Rough figures, taken from calculations and perturbed at random

{"formula": "Al2O3", "case": "Ni_i^+2, corundum, unpaired electrons: 2", "xc": "approximate r2SCAN", "remark": "By the program's test, r2SCAN's top is a crossing of two electronic states, and not a smooth saddle", "hopping barrier for long-range diffusion (in all three dimensions) [eV]": 3.67}
{"formula": "BN", "sg": "F-43m", "case": "Mg migration by the vacancy mechanism, zinc-blende, on B's site, paired with a vacancy of B, charge -4", "xc": "approximate r2SCAN", "remark": "The guest and the vacancy have formal charges of one sign, so they may repel, and be kept together only by the definition", "long-range migration barrier (in all three dimensions) [eV]": 3.31}